# ML estimates for materials that may not exist

1. β-In0.25Ga1.75O3/β-Al1.25Ga0.75O3 on β-AlIn0.5Ga0.5O3(001): an ML model of a dielectric-dependent hybrid + spin-orbit coupling (remark: this method failed a lab check) valence-band offset (β-In₀.₂₅Ga₁.₇₅O₃ minus β-Al₁.₂₅Ga₀.₇₅O₃) 0.16 eV
2. yttrium vanadate [I4₁/a], vanadium self-interstitial: ML-r2SCAN with HSE06 band edges (remark: further charges may be stable) (+1/0) thermodynamic transition level above the valence band edge 3.18 eV
3. Pm₆Si₃Se₃S₄O₈ [P2₁/c]: ML-r²SCAN (remark: without LO-TO splitting) highest optical phonon frequency at Γ 990 cm^-1
4. NiSb/O-terminated diamond(111) stack: ML-r2SCAN with HSE06 band edges (remark: this method failed a lab check) φBn 4.02 eV